Estimates, from a fitted model

Columns: ML-estimated smallest direct gap [eV]; ML-estimated dielectric constant ε_∞
AsTaS4, 1.52, 9
AlSnTe3 (P-31m), 1.28, 12
Al4GaN5, 5.54, 4.3
K2P4O11, 7.46, 2.3
Rb2BiF5, 6.45, 2.4
Li5InO4, 5.23, 3.1
Ni2Mn3O8, 2.23, 6.2
IrTeSn, 0.88, 20
H2ZrO3, 5.44, 3.9
TlBi2Br7, 2.85, 5.3
HfSb3Se4, 0.63, 17
ScPS4, 2.75, 5.4
P0.92Al0.08, 2.06, 9
Ge2SO, 2.15, 7.8
Al2GaSb3, 1.57, 11